ML-r2SCAN and r2SCAN+rVV10 predicts that potassium yttrium fluoride (K3Y2F9) (R-3c, #167) has a low-frequency dielectric constant of 8.
ML-r2SCAN+rVV10 predicts that strontium zirconium indium arsenide (Sr2ZrInAs2) (C2/m, #12) has a Drude plasma energy ħΩ_p of 2.1 eV.
ML-r²SCAN predicts that amorphous W59Zr23Zn11N7 (remark: a learned potential made the glass) has an energy of formation from the elements of 0.1 eV atom⁻¹.
ML-r²SCAN predicts that platinum containing dissolved potassium at 900 kelvin has a grain boundary segregation free energy of -1.2 eV.
ML-r2SCAN+rVV10 predicts that amorphous Fe64Mg36 oxynitride with 17% N (remark: a learned potential made the glass) has an energy of formation from the elements of -2.0 eV atom⁻¹.
ML-r²SCAN gives the (100) face of cerium bismuth sulfide (Ce3Bi2S) (Immm, #71) a workfunction of 3.1 eV.
ML-r²SCAN gives Ba6Mg3GaTeAs7 (C2, #5) an effective hole mass of 0.9 m_e.
ML-r2SCAN+rVV10 gives the (100) face of radium selenide (RaSe) (Fm-3m, #225) an ionisation energy of 4.4 eV.
ML-HSE06 + spin-orbit coupling gives the junction between In0.5625Al0.4375As0.25P0.75 and In0.5Al0.25Ga0.25As, coherently strained to (001)-oriented InP (remark: this method failed a lab check) a CBM of the second layer relative to the first layer of -0.5 eV.
ML-r2SCAN with HSE06's shift gives amorphous Hf40Al34Zr26 oxide (remark: a learned potential made the glass; this method failed a lab check) a predicted optical band gap (Tauc) of 5.4 eV.
ML-HSE predicts that Ca3As2 (P312) has an enthalpy of formation of -1.3 eV atom⁻¹.
ML-r²SCAN predicts that Ca9O2F14 (P-3, #147) has an effective mass of electrons of 0.6 m_e.
ML-r2SCAN+rVV10 gives amorphous Si0.85Sr0.15O0.619N0.821 (remark: a learned potential made the glass) an energy of formation from the elements of -1.9 eV atom⁻¹.
ML-r2SCAN+D4 gives zirconium iodide (ZrI2) (P63/mmc, #194) a shear modulus G of 17 GPa.
ML-r2SCAN+rVV10 predicts that a neutral Cs vacancy defect in cesium rubidium indium antimonide (Cs2RbInSb2) (Ibam, #72) (Cs-rich conditions) has a formation energy of 1.9 eV.
ML-r²SCAN predicts that Si(111) contacted by MgB2 has an interfacial energy γ of 0.9 J m-2.